Crystal, Space group, Case, Theory, Remark, Result
GaAlTe2, I4/m, -, ML-r²SCAN+rVV10, without LO-TO splitting, highest zone-center phonon 371 cm⁻¹
CuLi2Cl3, "C2/c, No. 15", -, ML-r²SCAN+rVV10, -, electron effective mass 0.48 electron masses
ZrTi2C, P63/mmc, (30-31) surface, ML-r²SCAN, -, surface energy 2.06 J/m²
"GaAs0.375Sb0.625/In0.3125Al0.6875As heterostructure, strained to InP (110)", -, -, ML-HSE06 with spin–orbit coupling, this method failed a lab check, electron barrier from the first layer into the second 0.12 eV
a-As8Te26Se66 (at.%), -, -, ML-r²SCAN+rVV10, a learned potential made the glass, density 4.75 g/cm³
Pd5Te, "Cmmm, No. 65", (100) surface plane, ML-PBEsol, -, work function 4.90 eV
a-ZrO2 with a crystalline Al metal gate, -, -, ML-r²SCAN, a learned potential made the glass, unrelaxed work of separation 2.22 J/m²
KZn2Y2C2O8(AsO4), Ibca, -, ML-HSE06, -, predicted band gap 5.48 eV
CrTlP2, "P-3m1, No. 164", -, ML-r²SCAN+rVV10, -, shear modulus 30.6 GPa
HoO4N, "Aem2, No. 39", -, ML-HSE06, 4f levels left out, predicted band gap 4.65 eV
AuGeAs, C2, "C on As's site, in the growth that favours it most", ML-r²SCAN with HSE06 band edges, further charges may be stable, formation energy with Fermi level in mid gap 3.11 eV
Pt5Ga3 on GaP(110), -, -, ML-r²SCAN with HSE06 band edges, this method failed a lab check, electron barrier 1.34 eV
Fm-3m HoTe(100) on P63mc InN(0001)A, -, -, ML-r²SCAN+rVV10 with HSE06 band edges, this method failed a lab check; 4f levels left out, electron barrier -0.69 eV
Rb9Cu3Si14Ge6Ru8, P-1, -, ML-r²SCAN, without LO-TO splitting, highest zone-center phonon 458 cm⁻¹
NaGaS2O8, "Pm, No. 6", -, ML-r²SCAN, -, static dielectric constant 7.0
Bi2Sr2S5, "Pnma, No. 62", -, ML-r²SCAN+rVV10, -, electron effective mass 0.52 electron masses